Surrogate-model predictions

Rb2O(111) on top of Li2O(111) | ML-r²SCAN+rVV10 | work of separation 0.23 J/m²